{"compound": "Fm-3m TiN(100) on I-42d AgInSe2(101)", "method": "ML-r2SCAN+rVV10 with HSE06 band edges", "remark": "this method failed a lab check", "electron injection barrier [eV]": -0.09}
{"compound": "SiC2N4(110) (Pn-3m)/Ca2Ge(001) (Pnma) interface", "method": "ML-r2SCAN+rVV10 with HSE06 band edges", "valence-band edge of SiC2N4 above that of Ca2Ge [eV]": -3.32}
{"compound": "a-Se0.61S0.26Ge0.07Te0.06", "method": "ML-r2SCAN+rVV10", "remark": "a learned potential made the glass", "Young's modulus E [GPa]": 11.6}
{"compound": "YAP (YAlO3)", "system": "O diffusion via vacancies, ion charge: -2, path: the easiest", "method": "ML-HSE06 on a learned potential's paths", "migration energy ΔE_m [eV]": 0.63}
{"compound": "CaWO4(001) (I41/a)/AlP(100) (F-43m) interface", "method": "ML-r2SCAN+rVV10 with HSE06 band edges", "valence-band edge of CaWO4 above that of AlP [eV]": -3.83}
{"compound": "Ba2Ac2MgTi3O12", "space_group": "P1", "method": "ML-DFT-r2SCAN", "isotope-pure κ_ph at T = 300 K, averaged over directions (BTE, r2SCAN) [W/(m·K)]": 2.20}
{"compound": "Al3Sc(111) deposited on rutile-type TiO2(110)", "method": "ML-r2SCAN+rVV10 with HSE06 band edges", "electron injection barrier [eV]": 0.29}
{"compound": "Cu3 F18 Rb5 Tl3 Zr1", "space_group": "Cm, monoclinic", "method": "ML-r2SCAN and HSE06", "static ε_r": 12.8}